Crystal; Theory; Remark; Result
GaAs1−xSbx (x = 0.5)/In0.25Ga0.75As0.5P0.5 interface, (001) orientation, at the in-plane lattice constant of GaAs; ML-HSE06 + SOC; this method failed a lab check; hole barrier from GaAs0.5Sb0.5 into In0.25Ga0.75As0.5P0.5 0.8 eV
In0.5625Al0.0625Ga0.375As/InxAl1−xAs (x = 0.25) interface, (001) orientation, at the in-plane lattice constant of GaAs0.75Sb0.25; ML-HSE06 + SOC; this method failed a lab check; hole barrier from In0.5625Al0.0625Ga0.375As into In0.25Al0.75As 0.5 eV
InxGa1−xP (x = 0.9375)/InxAl1−xAs (x = 0.4375) interface, (001) orientation, at the in-plane lattice constant of GaAs; ML-HSE06 + SOC; this method failed a lab check; hole barrier from In0.9375Ga0.0625P into In0.4375Al0.5625As -0.2 eV
AlAs/In0.3125Al0.0625Ga0.625As on GaAs(001); ML-HSE06 + SOC; this method failed a lab check; hole barrier from AlAs into In0.3125Al0.0625Ga0.625As -0.7 eV
AlSb/Zn0.125Cd0.5625Mg0.3125S0.5Se0.5 interface, (001) orientation, at the in-plane lattice constant of InP; ML-HSE06 + SOC; this method failed a lab check; hole barrier from AlSb into Zn0.125Cd0.5625Mg0.3125S0.5Se0.5 1.9 eV
InxGa1−xP (x = 0.4375)/InxGa1−xP (x = 0.6875) interface, (001) orientation, at the in-plane lattice constant of In0.125Al0.875P; ML-HSE06 + SOC; this method failed a lab check; hole barrier from In0.4375Ga0.5625P into In0.6875Ga0.3125P -0.1 eV
AlxGa1−xAs (x = 0.4375)/GaAs1−xSbx (x = 0.8125) interface, (001) orientation, at the in-plane lattice constant of GaAs; ML-HSE06 + SOC; this method failed a lab check; hole barrier from Al0.4375Ga0.5625As into GaAs0.1875Sb0.8125 -1.2 eV
In0.125Ga0.875As/Al0.25Ga0.75As on InP(110); ML-HSE06 + SOC; this method failed a lab check; hole barrier from In0.125Ga0.875As into Al0.25Ga0.75As 0.1 eV